| crystal | method | remark | electron Schottky barrier [eV] |
|---|---|---|---|
| Si(111)–TaS2 interface | ML-r2SCAN with HSE06 band edges | this method failed a lab check | 0.22 |
| MnB on 4H-SiC(000-1) | ML-r2SCAN with HSE06 band edges | this method failed a lab check | 1.18 |
| AlSb(001)–V3B2 interface | ML-r2SCAN with HSE06 band edges | this method failed a lab check | 1.00 |
| BAs(110)–Ta2B interface | ML-r2SCAN with HSE06 band edges | this method failed a lab check | 1.28 |